Approximate values from a learned model for materials that may not exist (not first-principles results):

At the ML-r2SCAN level, SrInSi [Aea2] shows a shear modulus of 31.0 GPa.
According to ML-r2SCAN, Ti5Sn3 on ZnSe(001) has an interface energy of 0.01 J/m².
At the ML-r2SCAN+rVV10 with HSE06 band edges level, WN(10-10) on top of Cu2CdSnS4(001) (remark: this method failed a lab check) shows an electron barrier of 0.53 eV.
At the ML-r2SCAN+rVV10 level, melt-quenched amorphous Zr0.58Ba0.28La0.14O1.262N0.259 (remark: a learned potential made the glass) shows a formation energy of -3.19 eV/atom.
According to ML-r2SCAN, Y11CuGa20O48 [C2] has a bulk modulus of 168 GPa.
At the ML-r2SCAN level, MgInSi [Cmcm] shows an estimated band gap of 0.00 eV.
According to ML-r2SCAN, a neutral V_Te center in Y2Ca(SO4)2(TeO3)2 [P-1] (tellurium chemical potential at its upper limit) has a defect formation energy of 6.06 eV.
According to ML-r2SCAN with hybrid band edges, amorphous Ti0.8Sr0.2O1.8 on Si3Ge (remark: a learned potential made the glass; this method failed a lab check) has an electron barrier of 0.64 eV.